Throughout this document, values are a machine-learned model's estimates of what the named functional would produce, not calculations or measurements. Some random noise has been added.

Based on surrogate DFT-HSE06, the binding energy (positive if they attract) (between neutral defects) for Bi on Si's site next to interstitial Zr in diamond cubic Si (Fd-3m) is estimated at about 0.0 eV.
Using surrogate DFT-HSE06, we find that the incremental interstitial binding energy for the complex formed when one Ta atom in an interstitial position joins the vacancy-dopant cluster N3V in diamond-cubic Ge (remark: all defects neutral) is 4.5 eV.
The E_b (neutral pair from neutral constituents, energy released on pairing) for P on Ge's site next to interstitial Cu in diamond-cubic Ge (Fd-3m), according to surrogate DFT-HSE06, is about 0.1 eV.
For the incremental binding energy (separate cluster and interstitial minus the combined complex, all neutral) for interstitial Zn attached to the MgV complex in diamond-cubic Ge, the surrogate DFT-HSE06 value is 3.03 eV.
Going by surrogate DFT-HSE06, the binding energy (positive if they attract) (between neutral defects) for a Ca–Pd defect pair (Ca(Ge)–Pd(Si)) in zinc-blende Si0.5Ge0.5 (F-43m, #216, modeled as an ordered alloy) should be about 2.0 eV.
We report the surrogate DFT-HSE06 pair binding energy for neutral defects (isolated defects minus complex) for the Ru–Li complex (Ru(i)–Li(i)) in zinc-blende Si0.5Ge0.5 (F-43m, an ordered alloy) as 0.65 eV.
In this work, the binding energy E$_b$ (energy released on pairing) for neutral pair from neutral constituents for the C$_\text{i}$–B$_\text{i}$ center in zinc-blende Si$_{0.5}$Ge$_{0.5}$ (ordered alloy structure) at the surrogate DFT-HSE06 level is about 2.63 eV.
Next is a vacancy with four Se on neighbouring lattice sites in diamond cubic elemental silicon (Fd-3m), where surrogate DFT-HSE06 puts the cluster binding energy (isolated neutral vacancy and dopants minus the neutral cluster) at 10.8 eV.
The predicted pairing energy (neutral defects, positive means attraction) for the Na_Ge-Ca_Ge associate in diamond-cubic Ge, using surrogate DFT-HSE06, is 3.0 eV.
For the overall binding energy for the vacancy-centred PGe2V cluster in silicon (remark: all defects neutral), the surrogate DFT-HSE06 value is 2.83 eV.
We report the surrogate DFT-HSE06 total association energy (energy released when the vacancy and all dopants come together, all species neutral) for the Sn2CV cluster in diamond-cubic Ge as 1.1 eV.
Within the surrogate DFT-HSE06 approximation, the cluster binding energy (isolated neutral vacancy and dopants minus the neutral cluster) for a vacancy with two P and one Al on neighbouring lattice sites in diamond cubic Si (Fd-3m) takes the value about 4.9 eV.
What does surrogate DFT-HSE06 give for the binding energy E_b (neutral defects, positive = bound) of Sn on Si's site next to interstitial Ta in zinc-blende SiGe (F-43m, an ordered alloy)? about 0.40 eV.
Q: What is the surrogate DFT-HSE06 pairing energy (energy released on pairing) for neutral pair from neutral constituents for a pair made of titanium at a substitutional site and tantalum at an interstitial site in diamond cubic silicon? A: about 1.8 eV.
With exchange and correlation described by surrogate DFT-HSE06, the trap binding energy (last interstitial only, all species neutral, positive if trapped) for one Nb atom in an interstitial position added to the Mg4V cluster in α-germanium is 2.2 eV.
If you need the binding energy (isolated defects minus complex) for neutral defects for a Cr–Hf defect pair (Cr(Si)–Hf(Si)) in zincblende SiGe (modeled as an ordered alloy), surrogate DFT-HSE06 gives 0.4 eV.
Based on surrogate DFT-HSE06, the binding energy (positive if they attract) (between neutral defects) for the (Au_{Ge} + B_{i}) complex in diamond-cubic germanium (Fd-3m) is estimated at about 2.0 eV.
